Within an ML model of a dielectric-dependent hybrid + spin-orbit coupling, an AgTaO3/Sr0.5Ca0.5Hf0.75Sn0.25O3 heterostructure, (001) orientation, at the in-plane lattice constant of SrTiO3 (remark: this method failed a lab check) is found to have a VBO (first layer relative to the second layer) of 1.18 eV. a SrTiO3/Ba0.5Ca0.5Hf0.5Ti0.5O3 heterostructure, (001) orientation, at the in-plane lattice constant of SrSnO3 was studied in an ML model of a dielectric-dependent hybrid + spin-orbit coupling (remark: this method failed a lab check), where its VBO (first layer relative to the second layer) equals 0.57 eV. β-Al0.25In0.5Ga1.25O3/β-Al0.75In0.5Ga0.75O3 on β-Al0.25Ga1.75O3(001) was studied in an ML model of a dielectric-dependent hybrid + spin-orbit coupling (remark: this method failed a lab check), where its VBO (first layer relative to the second layer) equals 0.08 eV. a CaSnO3/NaNbO3 heterostructure, (001) orientation, at the in-plane lattice constant of KSbO3 was studied in an ML model of a dielectric-dependent hybrid + spin-orbit coupling (remark: this method failed a lab check), where its VBO (first layer relative to the second layer) equals -0.77 eV. β-Al0.5Ga1.5O3/β-Al0.75In0.5Ga0.75O3 on β-Al0.5Ga1.5O3(−201) was studied in an ML model of a dielectric-dependent hybrid + spin-orbit coupling (remark: this method failed a lab check), where its VBO (first layer relative to the second layer) equals -0.37 eV. Within an ML model of a dielectric-dependent hybrid + spin-orbit coupling, a BaxSr1−xHfO3 (x = 0.5)/K0.5Ag0.5Nb0.75Sb0.25O3 heterostructure, (001) orientation, at the in-plane lattice constant of PbZr0.25Hf0.75O3 (remark: this method failed a lab check) is found to have a VBO (first layer relative to the second layer) of -0.60 eV. a β-Al0.25In0.5Ga1.25O3/β-(AlxIn1−x)2O3 (x = 0.75) heterostructure, (001) orientation, at the in-plane lattice constant of β-Ga2O3 was studied in an ML model of a dielectric-dependent hybrid + spin-orbit coupling (remark: this method failed a lab check), where its VBO (first layer relative to the second layer) equals 0.46 eV. Within an ML model of a dielectric-dependent hybrid + spin-orbit coupling, a β-(InxGa1−x)2O3 (x = 0.25)/β-Al0.25In0.5Ga1.25O3 heterostructure, (010) orientation, at the in-plane lattice constant of β-Al0.75In0.25GaO3 (remark: this method failed a lab check) is found to have a VBO (first layer relative to the second layer) of -0.09 eV.